Surrogate-model predictions

crystal, method, remark, interfacial work of separation [J m-2]
YPt2(100)/AlInAs2(001) [zincblende (100)] stack, estimated r2SCAN+rVV10, this method failed a lab check: work of separation, 2.17
Pd7Se2(10-1)/K2S(110) stack, estimated r2SCAN+rVV10, this method failed a lab check: work of separation, 1.09
t-ZrO2(100)/TiO2(112) (I4_1/amd) stack, estimated r2SCAN+rVV10, -, 1.09
ThRh3(110)/PaIr3(110) stack, estimated r2SCAN+rVV10, -, 5.88
P2/c NiWO4(120) on Pnma NaMgF3(010), estimated r2SCAN+rVV10, -, 1.17
Al3Sc(111)/rock salt-structured LiCl(001) interface, estimated r2SCAN+rVV10, this method failed a lab check: a work of adhesion's change between two substrates, 0.33
IrO2(100)/BeO2H2(001) stack, estimated r2SCAN+rVV10, this method failed a lab check: work of separation, 2.1
LaCuO3(11-20)/LiTaO3(11-20) stack, estimated r2SCAN+rVV10, this method failed a lab check: work of separation, 2.35
C2 Ni5Ge3(100) on Pnnm NiSb2(101), estimated r2SCAN+rVV10, -, 2.32
CuS2(100)/Ag2F(10-10) stack, estimated r2SCAN+rVV10, -, 0.88
PrB6(111)/NiSi2(111) stack, estimated r2SCAN+rVV10, -, 1.61
CoSi2(111)/MgWO4(11-1) stack, estimated r2SCAN+rVV10, this method failed a lab check: work of separation, 0.8